Estimates for ideal, clean interfaces

tetragonal Sr2Nb5O9(001) grown on cubic NbO(100) by ML-predicted r²SCAN+rVV10 → work of separation 4 J/m²
tetragonal NbPd3(112) grown on tetragonal Bi2O2Se(112) by ML-predicted r²SCAN+rVV10 (remark: this method failed a lab check: work of separation) → work of separation 1.89 J/m²